# Neural-network predictions for known or invented materials

1. Ba14ZnFeO16 (P4/mmm, tetragonal), temperature: 300 K: ML-r²SCAN+U lattice thermal conductivity at a grain size of 100 nm 1.17 W/m·K
2. Sr5V3O13 (P6_3/m, hexagonal), temperature: 300 K: ML-r²SCAN lattice thermal conductivity at a grain size of 100 nm 0.98 W/m·K
3. Ca2Y3Mg2BS10 (P6_3, hexagonal), temperature: 300 K: ML-r²SCAN lattice thermal conductivity at a grain size of 100 nm 1.32 W/m·K
4. RbCoO2 (Pna2_1, orthorhombic), temperature: 300 K: ML-r²SCAN lattice thermal conductivity at a grain size of 100 nm 1.60 W/m·K
5. Ba5Se4O (I4/mmm), at 300 K: ML-r²SCAN+rVV10 lattice thermal conductivity at a grain size of 100 nm 1.58 W/m·K
6. Mg3NiB4O10 (P21/c), at 300 K: ML-r²SCAN lattice thermal conductivity at a grain size of 100 nm 7.6 W/m·K
7. La3O2F5 (Pnma, orthorhombic), temperature: 300 K: ML-r²SCAN lattice thermal conductivity at a grain size of 100 nm 1.62 W/m·K
8. IrSeF (R3m, rhombohedral), temperature: 300 K: ML-r²SCAN+rVV10 lattice thermal conductivity at a grain size of 100 nm 10.7 W/m·K
9. C4H4Br2O4 (P2_1/c, monoclinic), temperature: 300 K: ML-r²SCAN lattice thermal conductivity at a grain size of 100 nm 1.24 W/m·K
10. rubidium dihydrogen orthophosphate (RbH2PO4) (Fdd2, orthorhombic), temperature: 300 K: ML-r²SCAN lattice thermal conductivity at a grain size of 100 nm 1.16 W/m·K
11. CsK2TiAgGeO6 (P-1, triclinic), temperature: 300 K: ML-r²SCAN lattice thermal conductivity at a grain size of 100 nm 0.85 W/m·K
12. CaGeN2 (Cmce, orthorhombic), temperature: 300 K: ML-r²SCAN lattice thermal conductivity at a grain size of 100 nm 3.50 W/m·K
13. AlTe (P63mc), at 300 K: ML-r²SCAN+rVV10 lattice thermal conductivity at a grain size of 100 nm 8.2 W/m·K
14. SmSrO(SbO4) (P-1, triclinic), temperature: 300 K: ML-r²SCAN lattice thermal conductivity at a grain size of 100 nm 2.06 W/m·K
15. CdAl2Te2Se2 (P1), at 300 K: ML-r²SCAN+rVV10 lattice thermal conductivity at a grain size of 100 nm 2.18 W/m·K
16. Ba4PdTi2O10 (Cmce, orthorhombic), temperature: 300 K: ML-r²SCAN lattice thermal conductivity at a grain size of 100 nm 1.60 W/m·K